ML-r2SCAN with HSE06's shift gives amorphous Sn₀.₆₂Al₀.₂₅Sr₀.₁₃O₁.₇₅ (remark: a learned potential made the glass; this method failed a lab check) an estimated Eg (Tauc) of 2.92 eV.